## Ti4Cu2N (Fd-3m), neutral N vacancy, N-rich
ML-DFT-r2SCAN results
formation enthalpy: 4.92 eV

## V2Se3 (C2/m), neutral vacancy on the Se sublattice, Se-rich
ML-r2SCAN+rVV10 results
formation enthalpy: 2.59 eV

## NdPtSn (Pnma), neutral vacancy on the Sn sublattice, Sn-rich
ML-DFT-r2SCAN results
formation enthalpy: 2.58 eV

## In3Ag4PSe5 (Cc), neutral vacancy on the Se sublattice, Se-rich
ML-r2SCAN+rVV10 results
formation enthalpy: 1.72 eV

## Zr2NbFe3Co6 (P21/c), neutral vacancy on the Zr sublattice, Zr-rich
ML-DFT-r2SCAN results
formation enthalpy: 3.38 eV

## ZrCuSi (Pnma), neutral vacancy on the Cu sublattice, Cu-rich
ML-DFT-r2SCAN results
formation enthalpy: 1.40 eV

## In2SnC (R-3m), neutral vacancy on the C sublattice, C-rich
ML-DFT-r2SCAN results
formation enthalpy: 1.09 eV

## HoFeCo2 (Amm2), neutral Co vacancy, Co-rich
ML-DFT-r2SCAN results
formation enthalpy: 1.17 eV